Compound & Functional & Remark & n-SBH [eV] \\
\hline
MoO$_{2}$(100) (P4$_{2}$/mnm) on a Li$_{2}$S(110) (Fm-3m) substrate & ML-r²SCAN+rVV10 with HSE06 band edges & this method failed a lab check & 2.99 \\
Ho(10-10) (P6$_{3}$/mmc) on a ZnGeAs$_{2}$(110) (I-42d) substrate & ML-r²SCAN+rVV10 with HSE06 band edges & this method failed a lab check; 4f levels left out & 0.46 \\
P4/mmm TiAl(110) on I41/amd Mg2NF(001) & ML-r²SCAN+rVV10 with HSE06 band edges & this method failed a lab check & 1.10 \\
WSi$_{2}$(001) (I4/mmm) on a CdS(111)A (F-43m) substrate & ML-r²SCAN+rVV10 with HSE06 band edges & this method failed a lab check & 0.31 \\
Nb$_{3}$Sn(111) (Pm-3n) on a BaTiO$_{3}$(11-20) (R3m) substrate & ML-r²SCAN+rVV10 with HSE06 band edges & this method failed a lab check & 0.20 \\
Pd$_{7}$Se$_{4}$(100) (P2$_{1}$2$_{1}$2) on a PbTi$_{3}$O$_{7}$(001) (P2$_{1}$/m) substrate & ML-r²SCAN+rVV10 with HSE06 band edges & this method failed a lab check & 1.25 \\
R-3m PtCoO2(01-12) on Pbcn CaNb2O6(100) & ML-r²SCAN+rVV10 with HSE06 band edges & this method failed a lab check & 3.80 \\
Pt$_{2}$Si(101) (I4/mmm) on a RbHgF$_{3}$(110) (Pm-3m) substrate & ML-r²SCAN+rVV10 with HSE06 band edges & this method failed a lab check & 0.54 \\
LaCu$_{2}$(0001) (P6/mmm) on a Ga$_{2}$O$_{3}$(100) (C2/m) substrate & ML-r²SCAN+rVV10 with HSE06 band edges & this method failed a lab check & -0.03 \\
YMg(100) (Pm-3m) on an AgInS$_{2}$(110) (I-42d) substrate & ML-r²SCAN+rVV10 with HSE06 band edges & this method failed a lab check & -0.10 \\
HfB$_{2}$(10-11) (P6/mmm) on a NdOBr(001) (P4/nmm) substrate & ML-r²SCAN+rVV10 with HSE06 band edges & this method failed a lab check; 4f levels left out & 1.62 \\
Mo(110) (Im-3m) on a CdS(0001)A (P6$_{3}$mc) substrate & ML-r²SCAN+rVV10 with HSE06 band edges & this method failed a lab check & 0.29 \\
FeNi$_{3}$(100) (Pm-3m) on a MgCl$_{2}$(0001) (P-3m1) substrate & ML-r²SCAN+rVV10 with HSE06 band edges & this method failed a lab check & 1.77 \\
TiB$_{2}$(10-12) (P6/mmm) on a NaCl(100) (Fm-3m) substrate & ML-r²SCAN+rVV10 with HSE06 band edges & this method failed a lab check & 1.45 \\
Ti$_{2}$O(10-10) (P-3m1) on a Ca$_{3}$WO$_{6}$(010) (P2$_{1}$/c) substrate, lattice match 3 & ML-r²SCAN+rVV10 with HSE06 band edges & this method failed a lab check & 0.28 \\
Cmcm HfSi2(010) on P-1 HfZrO4(001) [baddeleyite (001)] & ML-r²SCAN+rVV10 with HSE06 band edges & this method failed a lab check & 1.04 \\
Cr(110) (Im-3m) on a Cu$_{2}$GeS$_{3}$(010) (Cc) substrate & ML-r²SCAN+rVV10 with HSE06 band edges & this method failed a lab check & 0.16 \\
Cmcm FeAl6(001) on F-43m SiGe(110) & ML-r²SCAN+rVV10 with HSE06 band edges & this method failed a lab check & 0.77 \\
Mg(0001) (P6$_{3}$/mmc) on an AlN(11-20) (P6$_{3}$mc) substrate, lattice match 3 & ML-r²SCAN+rVV10 with HSE06 band edges & this method failed a lab check & 2.55 \\
I4/mmm TiAl3(112) on P63/mmc WS2(0001), fit 2 & ML-r²SCAN+rVV10 with HSE06 band edges & this method failed a lab check & 0.52 \\
Fm-3m Pt(100) on P4/nmm Bi2OS2(001) & ML-r²SCAN+rVV10 with HSE06 band edges & this method failed a lab check & -0.20 \\
NbSe$_{2}$(0001) (P6$_{3}$/mmc) on an YN(100) (Fm-3m) substrate & ML-r²SCAN+rVV10 with HSE06 band edges & this method failed a lab check & 0.66 \\
TaN(10-11) (P-62m) on a MgB$_{7}$(001) (Imma) substrate & ML-r²SCAN+rVV10 with HSE06 band edges & this method failed a lab check & 0.79 \\
Cu$_{6}$Sn$_{5}$(100) (C2/c) on an AgAlS$_{2}$(101) (I-42d) substrate & ML-r²SCAN+rVV10 with HSE06 band edges & this method failed a lab check & 1.51 \\
P63/mmc C(0001) on Fm-3m LaN(100) & ML-r²SCAN+rVV10 with HSE06 band edges & this method failed a lab check & 0.31 \\
Pm-3m RuAl(111) on Pmn21 Cu2HgSiS4(110) & ML-r²SCAN+rVV10 with HSE06 band edges & this method failed a lab check & 0.59 \\
PtCoO$_{2}$(0001) (R-3m) on a RbDyS$_{2}$(10-11) (R-3m) substrate & ML-r²SCAN+rVV10 with HSE06 band edges & this method failed a lab check; 4f levels left out & 1.07 \\
Im-3m K(110) on P63/mmc SrAgP(0001), fit 3 & ML-r²SCAN+rVV10 with HSE06 band edges & this method failed a lab check & 0.77 \\
NbAs(001) (I4$_{1}$md) on an In$_{2}$Si$_{2}$O$_{7}$(110) (C2/m) substrate & ML-r²SCAN+rVV10 with HSE06 band edges & this method failed a lab check & 0.41 \\
Fd-3m LiGa(110) on P4/nmm LaCuOSe(100) & ML-r²SCAN+rVV10 with HSE06 band edges & this method failed a lab check & 1.43 \\
ScAl$_{3}$(110) (Pm-3m) on a Rb$_{2}$O(111) (Fm-3m) substrate & ML-r²SCAN+rVV10 with HSE06 band edges & this method failed a lab check & 1.24 \\
Hf(0001) (P6$_{3}$/mmc) on a ZnSb(100) (Pbca) substrate & ML-r²SCAN+rVV10 with HSE06 band edges & this method failed a lab check & 0.53 \\